# Surrogate-model predictions

Q: What does ML-HSE06 with spin–orbit coupling give for In0.25Al0.125Ga0.625As0.8125P0.1875/AlAs on AlAs0.5P0.5(001) (remark: this method failed a lab check)?
A: The hole barrier from the first layer into the second is 0.52 eV.

Q: What does ML-r²SCAN+rVV10 give for the (001) surface plane of AlZn₂Ga₂BSe₈ in P1̄, triclinic (from the bulk band edges)?
A: The ionization energy is 6.13 eV.